- Ba2Mn3CoF18 in P2/c: ML-r²SCAN+U+rVV10 (remark: without LO-TO splitting) highest Γ-point phonon frequency 713 cm-1
- CeMgZnGe2 in P-1, triclinic: ML-DFT-r2SCAN (remark: without LO-TO splitting) highest Γ-point phonon frequency 267 cm-1
- CaNa(SeO3)2 in P1: ML-DFT-r2SCAN (remark: without LO-TO splitting) highest Γ-point phonon frequency 873 cm-1
- InGeWO6 in P-31c, trigonal: ML-DFT-r2SCAN (remark: without LO-TO splitting) highest Γ-point phonon frequency 779 cm-1